Estimates for ideal, clean interfaces

L12-ordered CuAu3(111)/hcp Er(0001) by ML-estimated r²SCAN+rVV10 → ideal work of separation 3.44 J/m²
orthorhombic IrGe(101)/tetragonal Sr4As2O(001) by ML-estimated r²SCAN+rVV10 (remark: this method failed a lab check: work of separation) → ideal work of separation 1.24 J/m²
Cu3Au(111) on Si-ended Mo5Si3(110) (W5Si3 structure) by ML-estimated r²SCAN+rVV10 (remark: this method has passed no lab check, and failed one on pairs that react) → ideal work of separation 2.68 J/m²
hexagonal NiAs(10-11)/orthorhombic Fe3Al2Si4(001) by ML-estimated r²SCAN+rVV10 → ideal work of separation 3.52 J/m²
trigonal CaCd2Sb2(0001)/cubic Si(100) by ML-estimated r²SCAN+rVV10 → ideal work of separation 1.28 J/m²
inverse perovskite Ti3InN(110)/orthorhombic SrHfO3(001) by ML-estimated r²SCAN+rVV10 (remark: this method failed a lab check: work of separation) → ideal work of separation 2.56 J/m²
Pnnm Pd2B(010) on Pmn21 Cu2ZnSiS4(110) by ML-estimated r²SCAN+rVV10 (remark: this method failed a lab check: work of separation) → ideal work of separation 1.03 J/m²
hexagonal Mg(0001)/tetragonal Mo2N(100) by ML-estimated r²SCAN+rVV10 → ideal work of separation 2.4 J/m²
Tl(0001)/Ni2B(112) (CuAl2 type) interface by ML-estimated r²SCAN+rVV10 (remark: this method has passed no lab check, and failed one on pairs that react) → ideal work of separation 2.02 J/m²
cubic CoGa(110)/full-Heusler Co2FeAl(110) by ML-estimated r²SCAN+rVV10 → ideal work of separation 4.65 J/m²
B32 LiGa(110)/orthorhombic RuSb2(110) by ML-estimated r²SCAN+rVV10 (remark: this method failed a lab check: work of separation) → ideal work of separation 1.24 J/m²
P-31c Ti3O(0001) on R-3m PtCoO2(0001) by ML-estimated r²SCAN+rVV10 → ideal work of separation 8.54 J/m²
cubic MgSe(100)/cubic ZnS(110) by ML-estimated r²SCAN+rVV10 → ideal work of separation 0.29 J/m²
Ag(001)/N-terminated Ta2N(11−21) (ε-Fe2N type) interface by ML-estimated r²SCAN+rVV10 (remark: this method has passed no lab check, and failed one on pairs that react) → ideal work of separation 1.5 J/m²
face-centered cubic Al(110)/orthorhombic Y4C5(100) by ML-estimated r²SCAN+rVV10 → ideal work of separation 1.66 J/m²
antifluorite Ir2P(100)/cubic Ti2C(100) by ML-estimated r²SCAN+rVV10 → ideal work of separation 5.18 J/m²